- Ru3Ni2Ge3 in Cmcm, No. 63: ML-r²SCAN solar absorptivity of the opaque material 44.4 %
- Y3N2 in R-3c: ML-r²SCAN solar absorptivity of the opaque material 60.6 %
- V6CrAl2 in P-3m1: ML-r²SCAN solar absorptivity of the opaque material 40.9 %
- SrLa2CdC in P4/mmm, No. 123: ML-r2SCAN+rVV10 solar absorptivity of the opaque material 49.4 %